| Formula | Method | Remark | E_form [eV atom⁻¹] |
|---|---|---|---|
| amorphous B0.73Si0.27O1.64 | ML-r²SCAN+rVV10 | a learned potential made the glass | -2.7 |